Machine-learning estimates, not calculations

Task: estimate the ML-r2SCAN+rVV10 result for ScB12(100) on LiC(011) (remark: this method failed a lab check: work of separation).
Answer: ideal work of separation (W_sep) 1.7 J/m2

Q: What does ML-r2SCAN+rVV10 give for ScS(100) on NdRhO3(100) (remark: this method failed a lab check: work of separation)?
A: The ideal work of separation (W_sep) is 2.7 J/m2.

Task: estimate the ML-r2SCAN+rVV10 result for TiB(101) (FeB type) with a Be(0001) overlayer (remark: this method has passed no lab check, and failed one on pairs that react).
Answer: separation work 3.2 J/m2

Task: estimate the ML-r2SCAN+rVV10 result for TaAs(103) on NbAs(001).
Answer: ideal work of separation (W_sep) 3.6 J/m2

Q: What does ML-r2SCAN+rVV10 give for Pnma GdAlO3(100) on P2/c ScTaO4(110)?
A: The ideal work of separation (W_sep) is 2 J/m2.

Task: estimate the ML-r2SCAN+rVV10 result for Ti3Al(0001) on Fe(100).
Answer: ideal work of separation (W_sep) 4.7 J/m2

Task: estimate the ML-r2SCAN+rVV10 result for SrHg(100) on Er(10-10).
Answer: ideal work of separation (W_sep) 2 J/m2

Q: What does ML-r2SCAN+rVV10 give for VH2(110) on ThS2(100) (remark: this method failed a lab check: work of separation)?
A: The ideal work of separation (W_sep) is 1.2 J/m2.

Q: What does ML-r2SCAN+rVV10 give for KZnF3(100) on LaSF(101)?
A: The ideal work of separation (W_sep) is 1.1 J/m2.

Task: estimate the ML-r2SCAN+rVV10 result for P6/mmm MgB2(0001) on Fm-3m ScSe(100).
Answer: ideal work of separation (W_sep) 3.1 J/m2

Q: What does ML-r2SCAN+rVV10 give for SrMg2As2(0001) on K3P(10-10)?
A: The ideal work of separation (W_sep) is 0.5 J/m2.

Task: estimate the ML-r2SCAN+rVV10 result for TiAl(110) on VN(100).
Answer: ideal work of separation (W_sep) 3.3 J/m2

Q: What does ML-r2SCAN+rVV10 give for P4/mmm NbRu(111) on Fm-3m TaC(100)?
A: The ideal work of separation (W_sep) is 3.4 J/m2.

Q: What does ML-r2SCAN+rVV10 give for PdSb2(100) on GdSb(100)?
A: The ideal work of separation (W_sep) is 1.4 J/m2.

Q: What does ML-r2SCAN+rVV10 give for Ta(110) on Bi2O2Te(101) (remark: this method failed a lab check: work of separation)?
A: The ideal work of separation (W_sep) is 3.4 J/m2.

Task: estimate the ML-r2SCAN+rVV10 result for LaCd(100) on MnPt(101).
Answer: ideal work of separation (W_sep) 2.8 J/m2

Task: estimate the ML-r2SCAN+rVV10 result for Mg(0001) on MgI2(0001) (remark: this method failed a lab check: work of separation).
Answer: ideal work of separation (W_sep) 0.2 J/m2

Task: estimate the ML-r2SCAN+rVV10 result for NbGa3(001) on Ru(10-11).
Answer: ideal work of separation (W_sep) 4.8 J/m2

Task: estimate the ML-r2SCAN+rVV10 result for P6/mmm HfB2(11-20) on Pbam Ca2SnO4(010) (remark: this method failed a lab check: work of separation).
Answer: ideal work of separation (W_sep) 3.2 J/m2

Task: estimate the ML-r2SCAN+rVV10 result for KMgF3(100) on ZnAl2Se4(100).
Answer: ideal work of separation (W_sep) 0.2 J/m2

Task: estimate the ML-r2SCAN+rVV10 result for AlB2-type YSi2(10-10) on TiS2(0001) (remark: this method failed a lab check: work of separation).
Answer: ideal work of separation (W_sep) 0.6 J/m2

Task: estimate the ML-r2SCAN+rVV10 result for Nb(100) on NbTe4(100).
Answer: ideal work of separation (W_sep) 2.8 J/m2

Task: estimate the ML-r2SCAN+rVV10 result for Ti(10-10) on SrZrN2(10-14) (remark: this method failed a lab check: work of separation).
Answer: ideal work of separation (W_sep) 2.6 J/m2

Q: What does ML-r2SCAN+rVV10 give for K3Bi(0001) on MgPSe3(0001)?
A: The ideal work of separation (W_sep) is 0.3 J/m2.